Neural-network predictions for known or invented materials.

| Compound | Space group | Method | Optical dielectric constant |
|---|---|---|---|
| Mn2Tl2As6S9O3 | P-1 | ML-HSE06 hybrid DFT | 5.59 |